Read every value below as a machine-learned estimate of what the stated method would give, not as a calculation or measurement. Some random noise has been added.

For the interfacial work of separation for Ru(0001) bonded to MgO(110) (rock salt structure) with F at 8.0 atoms per nm² in between (remark: this method failed a lab check: a work of adhesion's change between two substrates), the ML-estimated r2SCAN+rVV10 value is about 2.4 J/m².
ML-estimated HSE06 puts the pair dissociation energy (energy needed to split the neutral pair into isolated neutral defects) for an interstitial Au atom next to W at an interstitial site in germanium at 0.8 eV.
The ML-estimated HSE06 value of the binding energy (separated minus paired, all defects neutral) for the Ni interstitial and one Sb atom in place of a host Al atom on neighbouring sites in θ-Al2O3 is 1.5 eV.
Q: What is the ML-estimated HSE06 defect-pair binding energy (all species neutral, positive for attraction) for Pd at an interstitial site adjacent to Cu on the Ga sublattice in GaN? A: about 4.4 eV.
This section concerns an overlayer of Cu(111) on TiN(110) (rock salt structure) with 3.2 atoms of O per square nanometre at the buried interface (remark: not checked against measurements), whose relaxed separation work (lower of the values for leaving the impurity on the film or on the substrate) in ML-estimated r2SCAN is 1.2 J/m2.
For Pd occupying one Si site adjacent to the Pd interstitial in ZrSiO4, we find the ML-estimated HSE06 neutral binding energy (referenced to the two isolated neutral defects, positive if pairing is favoured) to be about 6.3 eV.
